These calculated values have been blurred a little, so none is exact

When an extra, interstitial H atom beside La substituting for Hf in monoclinic HfO2 is calculated with approximate HSE06, the binding energy of the pair in charge state +1 is 0.17 eV.